Estimated by a model fitted to DFT

ML-HSE06 run on 4H-silicon carbide, complex of substitutional nitrogen on the carbon site and substitutional aluminum on the silicon site finished: Eb (positive = bound) for neutral defects = 3.94 eV
ML-estimated HSE06 run on monoclinic HfO2 (P21/c), Be on Hf's site next to interstitial N finished: Eb (positive = bound) for neutral defects = 4.81 eV